Estimates, from a fitted model

Columns: ML-estimated lattice part of the thermal conductivity [W/mK]; ML-estimated formation enthalpy [eV/atom]; ML-estimated bulk modulus [GPa]; ML-estimated Debye temperature [kelvin]
Ag0.79InZn0.21Se2 0.75, -0.51, 46.0, 180
lanthanum platinum nickel antimonide LaPt0.7Ni0.3Sb 1.6, -1.18, 92, 220
Eu2MgSb2 0.9, -1.10, 40.4, 210
erbium nickel arsenide ErNiAs 4.5, -1.07, 109, 320
TiSeO 3.8, -2.18, 51, 300
Yb-Zn-Bi compound YbZn2Bi2 2.2, -0.41, 46.0, 160
PbS0.34Se0.66 1.4, -0.50, 52, 170
Co0.02Eu0.96Fe3.98Sb11.94 1.7, -0.21, 88, 280